Estimates, from a fitted model

# ML-estimated elastic modulus [GPa]
Ca3Ni(CN)3: 80
Al2.9285Ni2.0495Fe0.0211Cu0.0009: 233
CrCo2: 305
SrCoF1.5Cl3.5 (P2_1/c): 35.1
Al2.9285V1.6396Ni0.4099Fe0.022 (P-3m1): 201
K5NbP8C8: 18.2
Fe0.3Ir0.7: 404
P0.8In0.2: 71
Co3.5Ge0.5C0.95: 210
Lu3SbO7: 229
Mg0.99Zn0.01: 46.4
Dy2Mn3Na9P7: 60
Tl5.38Ga0.62: 16.4
Ti0.9Nb0.1C: 469
FeB0.95In0.05: 313
AgSnAs (F-43m): 51